Machine-learning estimates, not calculations

I4/mmm HfH2(101) on Pnma ZrGe(110); ML-predicted r2SCAN+rVV10; W_sep: 1.92 J m-2
P21/c La2SiO5(100) on F-43m BeSe(100); ML-predicted r2SCAN+rVV10; W_sep: 1.67 J m-2
R-3m Bi3Se4(0001) on I4/mmm Gd2BiO2(001); ML-predicted r2SCAN+rVV10; W_sep: 2.15 J m-2
InSe(0001) (P-6m2)/Sb2TeSe2(0001) stack; ML-predicted r2SCAN+rVV10; W_sep: 0.28 J m-2
C2/m CuAl(11-2) on Pa-3 PdAs2(110); ML-predicted r2SCAN+rVV10; W_sep: 2.15 J m-2
HfSi(001)/Hf3Ge2(100) stack; ML-predicted r2SCAN+rVV10; W_sep: 4.67 J m-2
Al3Sc(111) on TiO2-ended SrTiO3(001) (cubic perovskite structure); ML-predicted r2SCAN+rVV10 (remark: this method failed a lab check: a work of adhesion's change between two substrates); W_sep: 1.49 J m-2
HoS(100)/CdF2(110) stack; ML-predicted r2SCAN+rVV10 (remark: this method failed a lab check: work of separation); W_sep: 2.06 J m-2
Cr3Si(110)/Nb2GaC(10-10) stack; ML-predicted r2SCAN+rVV10; W_sep: 4.22 J m-2
GdNbO4(110)/CdCl2(0001) stack; ML-predicted r2SCAN+rVV10; W_sep: 0.4 J m-2
Ca(111) deposited on Sb2O3(100); ML-predicted r2SCAN+rVV10 (remark: this method failed a lab check: a work of adhesion's change between two substrates); W_sep: 0.76 J m-2
YCo5(0001)/TaO2(101) stack; ML-predicted r2SCAN+rVV10; W_sep: 2.85 J m-2
YGe(001)/ThIr5(10-10) stack; ML-predicted r2SCAN+rVV10; W_sep: 3.9 J m-2
Fm-3m ZrN(100) on I-43d Y2C3(100); ML-predicted r2SCAN+rVV10; W_sep: 1.65 J m-2
Ca2PI(10-14)/MgF2(100) stack; ML-predicted r2SCAN+rVV10; W_sep: 0.45 J m-2
K(110) deposited on Al-terminated Nb2AlC(0001); ML-predicted r2SCAN+rVV10 (remark: this method has passed no lab check, and failed one on pairs that react); W_sep: 0.93 J m-2